A fitted model's guesses for known or invented materials (not simulated directly)

With ML-r2SCAN with HSE06 band edges, we obtain for tungsten replacing niobium (W_Nb) in Ca₂GaNbO₆ in Fm3̄m (remark: further charges may be stable) an E(1+/0) - E_VBM of 3.97 eV.
With ML-DFT-HSE06, we obtain for a zinc antisite on the oxygen site (Zn_O) in MgZn₂NiO₄ in Pna2₁ (remark: further charges may be stable) an E(1+/0) - E_VBM of 2.20 eV.
Calculations on N on O's site in LaSiBO5 in P31 with ML-r2SCAN with HSE06 band edges (remark: further charges may be stable) yield an E(1+/0) - E_VBM of 0.61 eV.
With ML-DD-RSH-CAM, we obtain for antimony replacing germanium (Sb_Ge) in γ-dicalcium germanate (remark: further charges may be stable) an E(1+/0) - E_VBM of 5.26 eV.
With ML-r2SCAN with HSE06 band edges, we obtain for a native oxygen interstitial (Oᵢ) in strontium molybdate(VI) in I4₁/a (remark: further charges may be stable) an E(1+/0) - E_VBM of 1.20 eV.
With ML-r2SCAN+rVV10 with HSE06 band edges, we obtain for an antimony antisite on the indium site (Sb_In) in InSbSe₃ in Pnma (remark: further charges may be stable) an E(1+/0) - E_VBM of 0.52 eV.
Calculations on Sb vacancy in MgGeSb2 in I-42d with ML-DFT-HSE06 (remark: further charges may be stable) yield an E(1+/0) - E_VBM of 0.10 eV.
With ML-DFT-HSE06, we obtain for S on Al's site in MgAl2S4 in I-4 (remark: further charges may be stable) an E(1+/0) - E_VBM of 1.48 eV.
With ML-DFT-HSE06, we obtain for phosphorus replacing nitrogen (P_N) in aluminium nitride in P6₃mc (remark: further charges may be stable) an E(1+/0) - E_VBM of 0.96 eV.
Calculations on Y on Ca's site in CaYF5 in C2/c with ML-DFT-HSE06 (remark: further charges may be stable) yield an E(1+/0) - E_VBM of 8.43 eV.
Calculations on F on Te's site in HgCd2Te3 in Cmc21 with ML-DFT-HSE06 (remark: further charges may be stable) yield an E(1+/0) - E_VBM of 1.00 eV.
Calculations on a molybdenum antisite on the tellurium site (Mo_Te) in In₂MoO₄(TeO₃)₂ in P2₁/c with ML-r2SCAN+rVV10 with HSE06 band edges (remark: further charges may be stable) yield an E(1+/0) - E_VBM of 2.75 eV.